Estimates from a network trained on simulations for possibly hypothetical materials (not calculations).

[ML-RPBE] Ag9 Ga1 Zn2 (P4/mmm), (110) face: adsorption energy of O by RPBE = 0.91 eV
[ML-RPBE] ScIn9Ag2O16 (Pbcm), (103) surface: adsorption energy of N by RPBE = 1.89 eV
[an ML model of the study of adsorption in HSE06+D4 (starting from r²SCAN's structures)] C2 Ti1 U1 (R-3m), (10-14) face: adsorption energy of N by HSE06+D4 = -1.57 eV
[ML-RPBE] LaScO3 (Pnma), (121) surface: adsorption energy of H by RPBE = 0.74 eV
[ML-BEEF-vdW, on RPBE's structures] Ag3 Bi2 Cs2 (R-3m), (0001) face: adsorption energy of H by BEEF-vdW = 0.37 eV
[ML-r²SCAN] Sc2ZnB6 (Pmma), (011) surface: adsorption energy of N by r2SCAN = -1.76 eV
[an ML model of the study of adsorption in HSE06 (starting from r²SCAN's structures)] Pd3PtCu3 (R-3), (20-25) surface: adsorption energy of CO by HSE06 = -2.12 eV
[ML-r²SCAN] C3 Cr2 Er2 (C2/m), (20-1) face: adsorption energy of H by r2SCAN = -1.07 eV